Machine-learning estimates, not calculations

{"formula": "LaCuOS(102) [P4/nmm] on a ZnF2(100) [P4_2/mnm] substrate", "xc": "ML-estimated r²SCAN+rVV10", "W_sep [J/m2]": 0.85}
{"formula": "Pm-3m RuAl(111) on P-3m1 MgCl2(0001)", "xc": "ML-estimated r²SCAN+rVV10", "remark": "this method failed a lab check: work of separation", "W_sep [J/m2]": 0.45}
{"formula": "TiTe2(0001) [P-3m1] on a Co(111) [Fm-3m] substrate", "xc": "ML-estimated r²SCAN+rVV10", "W_sep [J/m2]": 1.3}
{"formula": "I4/mcm W5Si3(100) on R-3 Mo3Te4(10-11)", "xc": "ML-estimated r²SCAN+rVV10", "W_sep [J/m2]": 1.78}
{"formula": "WN(10-10) [P-6m2] on a Bi4Se3(0001) [R-3m] substrate", "xc": "ML-estimated r²SCAN+rVV10", "W_sep [J/m2]": 0.53}
{"formula": "BAs(110) [F-43m] on a Li3Sb(110) [Fm-3m] substrate", "xc": "ML-estimated r²SCAN+rVV10", "W_sep [J/m2]": 0.96}
{"formula": "LuRh2(100) [Fd-3m] on a Nb3Au(100) [Pm-3n] substrate", "xc": "ML-estimated r²SCAN+rVV10", "W_sep [J/m2]": 5.11}
{"formula": "NiSi(011) [Pnma] on a LaBi(100) [Fm-3m] substrate", "xc": "ML-estimated r²SCAN+rVV10", "W_sep [J/m2]": 1.53}
{"formula": "I-42d SiO2(110) on Pca21 ZrO2(100)", "xc": "ML-estimated r²SCAN+rVV10", "W_sep [J/m2]": 3.07}
{"formula": "Cr(110) on a Zr-terminated CaZrO3(010) substrate", "xc": "ML-estimated r²SCAN+rVV10", "remark": "this method failed a lab check: a work of adhesion's change between two substrates", "W_sep [J/m2]": 1.91}
{"formula": "Fm-3m Co(110) on P6/mmm YSi2(10-11)", "xc": "ML-estimated r²SCAN+rVV10", "W_sep [J/m2]": 3.54}
{"formula": "TiIr3(100) [Pm-3m] on a WC(10-11) [P-6m2] substrate", "xc": "ML-estimated r²SCAN+rVV10", "W_sep [J/m2]": 5.43}